A fitted model's guesses for materials that may not exist.

Formula; Symmetry; System; Theory; Remark; Result
ZnInAlO4; R3m; Eu on Al's site, in the growth that favours it most; ML-r2SCAN with HSE06 band edges; further charges may be stable; E_form (E_F at midgap) 1.29 eV
Ag2CdSiTe2Se2; C2; Cd vacancy, in the growth that favours it most; ML-r2SCAN+rVV10 with HSE06 band edges; further charges may be stable; E_form (E_F at midgap) 0.68 eV
Zn2BeO3; Imm2; Li on Zn's site, in the growth that favours it most; ML-r2SCAN with HSE06 band edges; further charges may be stable; E_form (E_F at midgap) 0.32 eV
RbCuPu2S4; P21/c; Pu vacancy, in the growth that favours it most; ML-r2SCAN with HSE06 band edges; further charges may be stable; E_form (E_F at midgap) 0.93 eV
MoCaS4; P-3m1, No. 164; sulfur-on-molybdenum antisite defect, under the most favorable growth conditions for the defect; ML-r2SCAN+rVV10 with HSE06 band edges; further charges may be stable; E_form (E_F at midgap) 2.39 eV
TlTaLi7Rb14B7O24; C2, No. 5; lithium self-interstitial, under the most favorable growth conditions for the defect; ML-r2SCAN with HSE06 band edges; further charges may be stable; E_form (E_F at midgap) 0.97 eV
Be2ZnAg6Si3Se12; I-4, No. 82; zinc vacancy, under the most favorable growth conditions for the defect; ML-r2SCAN with HSE06 band edges; further charges may be stable; E_form (E_F at midgap) 0.15 eV
indium vanadate (InVO4); P2/c, No. 13; hydrogen interstitial, under the most favorable growth conditions for the defect; ML-r2SCAN with HSE06 band edges; further charges may be stable; E_form (E_F at midgap) -0.49 eV
AGSe (AgGaSe2); I-42d, No. 122; cobalt substituting for gallium, under the most favorable growth conditions for the defect; ML-r2SCAN with HSE06 band edges; further charges may be stable; E_form (E_F at midgap) 0.35 eV
ZnCdSe2; Pmn21, No. 31; tungsten substituting for zinc, under the most favorable growth conditions for the defect; ML-r2SCAN+rVV10 with HSE06 band edges; further charges may be stable; E_form (E_F at midgap) 2.54 eV
CuHo3GeS7; P63, No. 173; lithium substituting for holmium, under the most favorable growth conditions for the defect; ML-r2SCAN+rVV10 with HSE06 band edges; further charges may be stable; E_form (E_F at midgap) 0.92 eV
TaLi7O6; R3, No. 146; nitrogen substituting for oxygen, under the most favorable growth conditions for the defect; ML-r2SCAN with HSE06 band edges; further charges may be stable; E_form (E_F at midgap) 1.21 eV
sodium selenide (Na2Se); Fm-3m, No. 225; palladium interstitial, under the most favorable growth conditions for the defect; ML-r2SCAN+rVV10 with HSE06 band edges; further charges may be stable; E_form (E_F at midgap) 1.63 eV
Cu2SiSe3; Cmc21, No. 36; hydrogen interstitial; an ML model of the study of a defect (r2SCAN+rVV10, against HSE06's band edges); further charges may be stable; defect formation energy at mid-gap under the most favorable growth conditions 1.29 eV
tetragonal chalcocite (copper(I) sulfide); -; cobalt substituting for copper, under the most favorable growth conditions for the defect; ML-r2SCAN with HSE06 band edges; further charges may be stable; E_form (E_F at midgap) 0.86 eV
chalcopyrite magnesium germanium phosphide; -; gallium substituting for germanium; an ML model of the study of a defect (r2SCAN+rVV10, against HSE06's band edges); further charges may be stable; defect formation energy at mid-gap under the most favorable growth conditions 0.48 eV
AlNdSrBaSe5; Fmmm, No. 69; aluminum vacancy, under the most favorable growth conditions for the defect; ML-r2SCAN with HSE06 band edges; further charges may be stable; E_form (E_F at midgap) 1.21 eV
Sc2SrS4; Pnma, No. 62; arsenic substituting for sulfur, under the most favorable growth conditions for the defect; ML-r2SCAN with HSE06 band edges; further charges may be stable; E_form (E_F at midgap) 1.31 eV
YSi3N5; P212121, No. 19; cobalt substituting for yttrium, under the most favorable growth conditions for the defect; ML-r2SCAN with HSE06 band edges; further charges may be stable; E_form (E_F at midgap) 2.99 eV
BeHgTe2; P-42c, No. 112; mercury vacancy, under the most favorable growth conditions for the defect; ML-r2SCAN+rVV10 with HSE06 band edges; further charges may be stable; E_form (E_F at midgap) 0.17 eV
NaLiTe; Pnma; N on Te's site; an ML model of the study of a defect (r2SCAN+rVV10, against HSE06's band edges); further charges may be stable; defect formation energy at mid-gap under the most favorable growth conditions 2.36 eV
SbLiSe2; P3m1, No. 156; selenium vacancy, under the most favorable growth conditions for the defect; ML-r2SCAN+rVV10 with HSE06 band edges; further charges may be stable; E_form (E_F at midgap) 1.20 eV
Li3PO4; P-43m; O vacancy, in the growth that favours it most; ML-r2SCAN with HSE06 band edges; further charges may be stable; E_form (E_F at midgap) 1.43 eV
CuLiCO3; P21/c, No. 14; magnesium substituting for lithium, under the most favorable growth conditions for the defect; ML-r2SCAN with HSE06 band edges; further charges may be stable; E_form (E_F at midgap) 2.40 eV